rhombohedral potassium strontium platinum oxide (KSr3PtO6) (R-3c, no. 167); ML-r2SCAN+rVV10; shear modulus: 50 GPa